Predictions of a model fitted to DFT for materials that may not exist (not calculations).

With ML-HSE06, we obtain for Mo₆H₁₂F₆O₈S₄Sr (C2/c) an estimated band-gap energy of 3.09 eV.
With ML-r2SCAN, we obtain for Cr₄InNaS₈ (F-43m) a shear modulus of 28.8 GPa.
With ML-PBEsol, we obtain for ScGa2 (P6/mmm) an electrical resistivity at 300 K of 22.6 μΩ·cm.
With ML-G0W0 with spin-orbit coupling, we obtain for TaLi₆CsO₆ (R-3m) an estimated band-gap energy of 6.79 eV.